## Ba₃PN (21-30) surface [P6₃/mmc]
ML-r2SCAN meta-GGA results
E_vac − E_VBM: 2.2 eV

## Na₂LiBiCl₆ [R3]
ML-HSE06 hybrid DFT results
estimated band gap: 5.0 eV

## film of KBr(100) on YAlO₃(001)
ML-r2SCAN+rVV10 results
remark: this method failed a lab check
W_sep: 0.5 J/m^2

## HfAlBS5 [P-1], S on Al's site
ML-HSE06 hybrid DFT results
remark: further charges may be stable
(+1/0) thermodynamic transition level above the valence band edge: 0.8 eV